Machine-learning estimates, not calculations

| compound | case | functional | binding energy for E_F pinned at the valence band's top [eV] |
|---|---|---|---|
| 4H-SiC | complex of Ca at a C site and interstitial Li | ML-predicted HSE06 | -0.14 |